# Surrogate-model predictions for materials that may not exist

At the ML-r2SCAN+rVV10 and r2SCAN level, Ca2GeSe3 [Immm] shows a conduction-band Fröhlich electron–phonon coupling constant of 1.50.

At the ML-r2SCAN+rVV10 and r2SCAN level, Cs2GaAlSe4 [I-4] shows a conduction-band Fröhlich electron–phonon coupling constant of 1.74.

At the ML-r2SCAN+rVV10 and r2SCAN level, BaCaTe2 [P41212] shows a conduction-band Fröhlich electron–phonon coupling constant of 1.67.

According to ML-r2SCAN, Be2GeSiP4 [P4mm] has a conduction-band Fröhlich electron–phonon coupling constant of 0.111.

At the ML-r2SCAN+rVV10 and r2SCAN level, NaTm2TlO4 [Cmme] shows a conduction-band Fröhlich electron–phonon coupling constant of 2.26.

According to ML-r2SCAN, discandium trisulfide [Pnma] has a conduction-band Fröhlich electron–phonon coupling constant of 1.22.

At the ML-r2SCAN level, AgSc2F7 [Cmmm] shows a conduction-band Fröhlich electron–phonon coupling constant of 5.2.

At the ML-r2SCAN level, ScBe2In2GaSe4S4 [P-1] shows a conduction-band Fröhlich electron–phonon coupling constant of 1.47.

According to ML-r2SCAN, Na2Y2Sc2TeO10 [P21/c] has a conduction-band Fröhlich electron–phonon coupling constant of 2.77.

According to ML-r2SCAN+rVV10 and r2SCAN, RbErS2 [R-3m] has a conduction-band Fröhlich electron–phonon coupling constant of 1.93.

According to ML-r2SCAN, Mg4Ti3SiB8O24 [R-3] has a conduction-band Fröhlich electron–phonon coupling constant of 7.9.

According to ML-r2SCAN, zinc(II) fluoride [P1] has a conduction-band Fröhlich electron–phonon coupling constant of 3.51.

According to ML-r2SCAN, In2Ga3Bi3Se12 [C2/m] has a conduction-band Fröhlich electron–phonon coupling constant of 1.08.

According to ML-r2SCAN, rubidium dimolybdate [P-1] has a conduction-band Fröhlich electron–phonon coupling constant of 13.1.

According to ML-r2SCAN+rVV10 and r2SCAN, K2Hf6HgTe3Se11 [R-3] has a conduction-band Fröhlich electron–phonon coupling constant of 1.60.

According to ML-r2SCAN, BaLaThAu3Bi4 [Cc] has a conduction-band Fröhlich electron–phonon coupling constant of 0.174.

At the ML-r2SCAN+rVV10 and r2SCAN level, Cs8SnSb4 [Fd-3m] shows a conduction-band Fröhlich electron–phonon coupling constant of 0.95.

According to ML-r2SCAN, Pb2ZrMnO6 [P-1] has a conduction-band Fröhlich electron–phonon coupling constant of 2.61.

According to ML-r2SCAN, SrMg2Ga2N4 [Cm] has a conduction-band Fröhlich electron–phonon coupling constant of 0.88.

According to ML-r2SCAN, BaCd(CO3)2 [P-6m2] has a conduction-band Fröhlich electron–phonon coupling constant of 3.9.

At the ML-r2SCAN level, MgAl2C2 [P-3m1] shows a conduction-band Fröhlich electron–phonon coupling constant of 0.78.

At the ML-r2SCAN level, La3Ag24Pd8O24F21 [R3] shows a conduction-band Fröhlich electron–phonon coupling constant of 2.00.

According to ML-r2SCAN, KRbThF6 [C2] has a conduction-band Fröhlich electron–phonon coupling constant of 6.7.

At the ML-r2SCAN level, K2Ra2TaNbO8 [Pnma] shows a conduction-band Fröhlich electron–phonon coupling constant of 4.0.

According to ML-r2SCAN, Pb2TaO2(SnO3)2Cl [P21] has a conduction-band Fröhlich electron–phonon coupling constant of 2.87.

At the ML-r2SCAN level, chromic anhydride [Pna21] shows a conduction-band Fröhlich electron–phonon coupling constant of 3.8.

At the ML-r2SCAN level, Ca4PdPb3O12 [P-1] shows a conduction-band Fröhlich electron–phonon coupling constant of 1.53.

At the ML-r2SCAN+rVV10 and r2SCAN level, RbAlS2 [R-3m] shows a conduction-band Fröhlich electron–phonon coupling constant of 1.70.

At the ML-r2SCAN level, Ba3Cu2Sc2O5P2 [I4/mmm] shows a conduction-band Fröhlich electron–phonon coupling constant of 2.12.

According to ML-r2SCAN, MgZn3O4 [Pm-3m] has a conduction-band Fröhlich electron–phonon coupling constant of 1.28.

According to ML-r2SCAN, InGa3O6 [Cm] has a conduction-band Fröhlich electron–phonon coupling constant of 1.54.

According to ML-r2SCAN, C11H12N4 [C2/c] has a conduction-band Fröhlich electron–phonon coupling constant of 3.11.